Surrogate-model predictions

1. InGaZnO4 (P2/m), Nb_In-W_Ga pair, an ordered alloy: estimated HSE06 binding energy of the pair in charge state +3 -0.43 eV
2. bixbyite In2O3 (Ia-3), Be atom occupying an In site next to a Zn_In substitution: ML-estimated HSE06 (remark: shallow levels aren't counted) +1/0 charge-state transition energy above the VBM 0.89 eV
3. GaP (F-43m), vanadium migration by the interstitial mechanism, zinc-blende, charge +2: ML-r²SCAN migration barrier 1.46 eV
4. zircon (ZrSiO4), Si_Zr-Zr_Si complex: ML-HSE06 (remark: shallow levels aren't counted) thermodynamic charge transition level (+2/+1) from the valence band 0.4 eV
5. 4H-SiC, nearest-neighbour configuration of the Y_C substitutional defect and one As atom in place of a host C atom: estimated HSE06 (remark: shallow levels aren't counted) +1/0 level relative to the VBM 1.67 eV
6. ZnTe (F-43m), interstitially diffusing C [0], zinc-blende: estimated r2SCAN migration barrier 0.6 eV
7. zinc-blende InP, nearest-neighbour configuration of As substituting for In and an extra Cr atom between lattice sites: ML-predicted HSE06 binding energy, neutral complex from neutral partners 0.8 eV
8. bulk 2H-WS2, Ga on W's site next to Ta on W's site: ML-predicted HSE06 stabilization energy of the pair in Ga_W(-1) + Ta_W(-1) → Ga_W–Ta_W(-2) -0.51 eV
9. GaAs (F-43m), interstitial Si in the +4 charge state, zinc-blende: surrogate HSE06 energy barrier for diffusion (excluding formation) 1.62 eV
10. cubic BN, substitutional Ga on the B site paired with a vacancy on the N sublattice at nearest-neighbour distance: estimated HSE06 fixed-charge binding energy (q = -2) 4.05 eV
11. HfO2 (Pca21), Cr migration by the interstitial mechanism, polar orthorhombic, charge +1: surrogate r2SCAN migration barrier 2.58 eV
12. bixbyite Sc2O3, substitutional Fe on the Sc sublattice diffusing with a Sc vacancy carrying total charge +2: surrogate HSE06 activation energy for migration 2.94 eV
13. α-quartz GeO2 (P3121), Si-on-Ge substitution with the La-on-Ge substitution as its nearest neighbour: estimated HSE06 (remark: shallow levels aren't counted) thermodynamic 0/-1 level above the valence band 2.04 eV
14. β-Si3N4, lutetium on the silicon site paired with a nitrogen atom at an interstitial site: ML-predicted HSE06 (remark: shallow levels aren't counted) ε(0/-1) − E_V 2.36 eV
15. bixbyite Y2O3, Al on Y's site next to interstitial Mn: ML-estimated HSE06 stabilization energy of the pair in Al_Y(-1) + Mn_i(-1) → Al_Y–Mn_i(-2) 0.7 eV
16. diamond, Y on C's site next to Zn on C's site: ML-HSE06 fixed-charge binding energy (q = -1) 4.78 eV
17. LiTaO3 (R3c), -2 state of diffusing Te interstitials, rhombohedral: surrogate r2SCAN rate-limiting migration barrier 1.15 eV
18. α-Al2O3 (R-3c), F on O's site next to interstitial Cl: ML-estimated HSE06 (remark: shallow levels aren't counted) E_C − ε(0/-2) 0.52 eV
19. Si-I, first-neighbour pair formed by the Pd-on-Si substitution and one Na atom in an interstitial position: ML-estimated HSE06 binding energy for E_F pinned at the conduction band's bottom 0.78 eV
20. rutile SnO2, phosphorus at an oxygen site paired with antimony on the tin site: ML-estimated HSE06 reaction energy gain for P_O(+1) + Sb_Sn(+1) → P_O–Sb_Sn(+2) -0.09 eV
21. quartz (silica) (P3221), potassium substitutional on silicon complexed with vanadium in an interstitial position: ML-estimated HSE06 (remark: shallow levels aren't counted) (2-/3-) triple acceptor level above the valence band 7.46 eV
22. bulk 2H-MoS2, P replacing a Mo atom beside Hf on the Mo site: ML-estimated HSE06 binding energy (attraction positive) for Hf_Mo(-1) + P_Mo(0) → Hf_Mo–P_Mo(-1) 0.55 eV
23. wurtzite ZnO, As_Zn substitutional defect in the first coordination shell of B occupying one Zn site: ML-estimated HSE06 binding energy (positive if they attract) (As_Zn(+1) + B_Zn(+1) → As_Zn–B_Zn(+2)) 0 eV
24. 2H-WSe2, complex of lithium in place of one tungsten atom and a Mn_W substitution: estimated HSE06 charge-conserving binding energy for Li_W(-1) + Mn_W(+1) → Li_W–Mn_W(0) 0.94 eV